# Properties predicted by machine learning

| compound | symmetry | case | method | remark | (0/−1) acceptor level above the valence band [eV] |
|---|---|---|---|---|---|
| cubic Be3P2 | Ia-3 | point defect Ni(Be) | ML-r2SCAN with HSE06 band edges | further charges may be stable | 0.89 |